Properties predicted by machine learning.

| Crystal | Space group | Case | Method | Remark | Result |
|---|---|---|---|---|---|
| Mg3VBr8 | #166 | - | ML-r²SCAN+U+rVV10 and HSE06 | - | total (electronic + ionic) dielectric constant 5.36 |
| cubic ZnSe(100) with a rhombohedral Ba3Nb2O8(0001) overlayer, fit 2 | - | - | ML-r²SCAN+rVV10 | this method failed a lab check | work of separation 0.80 J m-2 |
| a-Hf22Ge29S49 (at.%) | - | - | ML-r²SCAN+rVV10 | a learned potential made the glass | ΔEf -0.81 eV atom⁻¹ |
| magnesium | #194 | Si at infinite dilution | ML-DFT-r2SCAN | - | dissolution energy from the elemental solute 0.08 eV |
| orthorhombic Sr3P4(110) deposited on tetragonal SnO2(100), fit 4 | - | - | ML-r²SCAN+rVV10 with HSE06 band edges | - | valence band lineup (film measured from the substrate) 3.16 eV |
| C8H16MnN8O6 | #14 | V_C migration, ion charge: 1, path: the easiest | ML-r²SCAN on a learned potential's paths | - | activation barrier for hopping 1.24 eV |
| ZrSiTe contact to 1L-MoSSe (Se side down) | - | - | ML-r²SCAN+rVV10 | - | Wad (unrelaxed) 0.29 J m-2 |
| CdBe2Se3 | Fdd2 | Sb on Se's site | an ML model of the study of a defect (r²SCAN, against HSE06's band edges, with one trapped carrier's self-interaction removed) | further charges may be stable | E_f(defect) at EF = (EV + EC)/2 for the most favorable chemical potentials 1.21 eV |
| wolframite-structured MgWO4(−111) with an In(101) overlayer | - | - | ML-r²SCAN+rVV10 | this method failed a lab check | work of separation 0.41 J m-2 |
| orthorhombic perovskite-structured NaTaO3(120) with an Ag(001) overlayer | - | - | ML-r²SCAN+rVV10 with HSE06 band edges | - | n-SBH 0.04 eV |
| Cd7I12 | #10 | - | ML-r²SCAN+rVV10 | - | CBM effective mass 0.44 m0 |
| Zr2Ag | #139 | (1 0 1) slab | ML-DFT-r2SCAN | - | surface energy γ 1.85 J m-2 |